Q: What does an ML model of a dielectric-dependent hybrid+SOC give for a La$_{0.5}$Bi$_{0.5}$Al$_{0.5}$Sc$_{0.5}$O$_3$/KTaO$_3$ heterostructure, strained to Sr$_{0.5}$Ca$_{0.5}$HfO$_3$ (001) (remark: this method failed a lab check)?
A: The conduction band lineup (KTaO$_3$ measured from La$_{0.5}$Bi$_{0.5}$Al$_{0.5}$Sc$_{0.5}$O$_3$) is -0.80 eV.

Task: estimate the ML-DFT-r2SCAN result for PtMn on top of SiO$_2$ (remark: a learned potential made the glass; this method failed a lab check).
Answer: effective work function (EWF) 4.62 eV

Q: What does ML-DFT-r2SCAN give for glassy Y$_{26.4}$Si$_{8.3}$Ti$_3$O$_{62.3}$ (remark: a learned potential made the glass)?
A: The energy of formation per atom is -3.47 eV atom⁻¹.

Task: estimate the ML-DFT-r2SCAN result for Al5 La1 Zn7 (Imm2).
Answer: Drude plasma energy ħΩ_p 5.40 eV

Task: estimate the ML-r2SCAN+rVV10 result for a ZrSiTe contact to single-layer SnO.
Answer: unrelaxed W$_{sep}$ 0.39 J m-2

Q: What does ML-r2SCAN+rVV10 give for LiPb(11$\bar{2}$0) [R$\bar{3}$m]/InTaO$_4$(010) [P2/c] (remark: this method failed a lab check)?
A: The work of interfacial separation is 1.27 J m-2.

Q: What does ML-DFT-HSE06 give for Gd9 O19 P1 Ru2 (C222$_1$)?
A: The high-frequency dielectric constant ε$_∞$ is 4.51.

Task: estimate the ML-r2SCAN+U result for the (001) surface of Br2Mo2O11 (C2/m).
Answer: ionisation energy 8.60 eV

Task: estimate the ML model of the study of adsorption in HSE06 (starting from r2SCAN's structures) result for the (001) surface plane of Ba1 Ni2 P2 (I4/mmm).
Answer: E$_{ads}$ of CO (HSE06) -0.68 eV

Q: What does ML-DFT-r2SCAN give for Ag3 Au5 Pt4 (P$\bar{3}$m1)?
A: The Drude plasma energy ħΩ_p is 6.32 eV.

Task: estimate the ML-r2SCAN+rVV10 result for Al3 As2 Be3 P1 Se3 (P2$_1$) (remark: without LO-TO splitting).
Answer: highest optical phonon frequency at Γ 550 cm⁻¹

Task: estimate the ML-DFT-r2SCAN result for a neutral vacancy on the O sublattice (V$_\text{O}$) in Ba1 O6 Sn2 (P$\bar{3}$1m) (O-rich conditions).
Answer: energy of formation 1.37 eV

Q: What does ML-r2SCAN+U give for Cd3Mn2O8 (Cmce) (at 300 K)?
A: The k$_L$ (no isotope scattering) is 1.96 W/mK.

Task: estimate the ML-r2SCAN+rVV10 with HSE06 band edges result for the Pt$_3$Sn(111)/HfSiO$_4$(101) interface.
Answer: φ$_{Bn}$ 4.21 eV

Q: What does ML-DFT-r2SCAN give for amorphous N63Zr37 oxide (remark: a learned potential made the glass)?
A: The DC dielectric constant is 11.7.

Q: What does ML-DFT-r2SCAN give for the (111) surface plane of Br6 Cd1 Zn2 (Pnma)?
A: The surface energy is 0.14 J m-2.

Q: What does ML-DFT-HSE06 give for Cu incorporated on the Ga sublattice (Cu$_\text{Ga}$) in Au1 Ga1 S2 (Cc) (remark: further charges may be stable)?
A: The (0/-) level relative to the valence band maximum is 0.17 eV.

Task: estimate the ML-r2SCAN+U result for Ba4 Mn4 O15 Si1 Sr1 (Cm) (remark: without LO-TO splitting).
Answer: highest optical phonon frequency at Γ 847 cm⁻¹

Q: What does ML-DFT-r2SCAN give for Cl4 Cs3 Np1 O2 (C2/c) (remark: without LO-TO splitting)?
A: The highest optical phonon frequency at Γ is 714 cm⁻¹.

Task: estimate the ML-r2SCAN+rVV10 result for Br6 K5 Li1 (C2/m).
Answer: m$_h$* 3.8 m_0

Task: estimate the ML-r2SCAN+U result for RbCeCu2Cl8 (P-1).
Answer: electron band mass 11.4 m_0

Q: What does ML-r2SCAN+rVV10 with HSE06 band edges give for monolayer GaTe on TiN(100) (remark: this method failed a lab check)?
A: The φ$_{Bn}$ is 0.18 eV.

Q: What does ML-r2SCAN+rVV10 give for SiTeCl (C2/m)?
A: The electron band mass is 0.49 m_0.

Task: estimate the ML-r2SCAN+rVV10 result for CdSe(11$\bar{2}$0) [P6$_3$mc]/CuAu$_3$(111) [Pm$\bar{3}$m] (remark: this method failed a lab check).
Answer: work of interfacial separation 1.07 J m-2

Task: estimate the ML-DFT-HSE06 result for ordered MgSnSb$_{1.5}$P$_{0.5}$ (C2).
Answer: predicted bandgap 1.09 eV

Q: What does ML-DFT-r2SCAN give for Zn2NI (Pnma) (remark: without LO-TO splitting)?
A: The highest optical phonon frequency at Γ is 699 cm⁻¹.

Q: What does ML-RPBE give for the (041) surface plane of Ca1 Co1 Ga4 (Pbam)?
A: The oxygen adsorption energy calculated with the RPBE functional is -0.79 eV.

Q: What does ML-r2SCAN+U and HSE06 give for F8 Gd1 Li1 U1 (I$\bar{4}$)?
A: The static dielectric constant ε$_0$ is 10.0.

Task: estimate the ML-DFT-r2SCAN result for the (20$\bar{1}$) surface plane of Co1 S4 V2 (C2/m).
Answer: surface energy 0.45 J m-2

Task: estimate the ML-DFT-r2SCAN result for the (110) surface of NbPt9Zn2 (P4/mmm).
Answer: workfunction 4.92 eV

Task: estimate the ML-r2SCAN+rVV10 result for a K2PtCl6(110) [Fm-3m]/ZnSe(110) [F-43m] stack (remark: this method failed a lab check).
Answer: work of interfacial separation 0.20 J m-2

Q: What does ML-DFT-r2SCAN give for Mn2Ga3FeCo5Pt3 (Cm)?
A: The modulus of rigidity (G) is 73 GPa.